Machine-learning estimates, not calculations

## monoclinic ZrO2 (P21/c, monoclinic), Ga-for-Zr substitution next to the Co interstitial
surrogate HSE06 results
association energy for neutral defects (positive if bound): 3.99 eV

## diamond cubic Si, Co interstitial next to the Fe interstitial
estimated HSE06 results
association energy for (Co_{i}-Fe_{i})[+] from Co_{i}[+] + Fe_{i}[0] (positive if bound): 0.28 eV

## hafnon (HfSiO4), K-for-Hf substitution next to a N-for-O substitution
ML-HSE06 results
association energy for (K_{Hf}-N_{O})[3+] from K_{Hf}[-] + N_{O}[4+] (positive if bound): 4.51 eV

## 2H-WSe2 (P63/mmc, hexagonal), Ti-for-W substitution next to a W vacancy
estimated HSE06 results
association energy for (Ti_{W}-V_{W})[0] from Ti_{W}[0] + V_{W}[0] (positive if bound): 0.89 eV

## wurtzite GaN, F interstitial next to the Ga self-interstitial
surrogate HSE06 results
association energy for (F_{i}-Ga_{i})[2+] from F_{i}[-] + Ga_{i}[3+] (positive if bound): 2.25 eV

## monoclinic HfO2 (P21/c, monoclinic), Co interstitial next to the vanadium interstitial
ML-estimated HSE06 results
association energy for Fermi level at the host's own trapped hole's level (positive if bound): -1.53 eV

## alpha-Al2O3, Ba-for-Al substitution next to the N interstitial
ML-estimated HSE06 results
association energy for (Ba_{Al}-N_{i})[3+] from Ba_{Al}[+] + N_{i}[2+] (positive if bound): 0.58 eV

## wurtzite AlN (P63mc), vacancy of Al next to interstitial C
ML-estimated HSE06 results
association energy for Fermi energy at mid-gap (positive if bound): 4.87 eV

## wurtzite ZnO, Cu-for-Zn substitution next to the Cl interstitial
estimated HSE06 results
association energy for Fermi energy at the valence band edge (positive if bound): 0.21 eV

## 4H-SiC, Cl-for-C substitution next to a N-for-C substitution
estimated HSE06 results
association energy for (Cl_{C}-N_{C})[+] from Cl_{C}[0] + N_{C}[+] (positive if bound): 0.28 eV

## α-quartz SiO2 (P3221), Sn on Si's site next to a vacancy of Si
estimated HSE06 results
association energy for Fermi energy at the valence band edge (positive if bound): 2.55 eV

## HfZrO4 (Pc), Al on Hf's site next to Mn on Hf's site, an ordered alloy
ML-predicted HSE06 results
association energy for Fermi level at the host's own trapped hole's level (positive if bound): 0.24 eV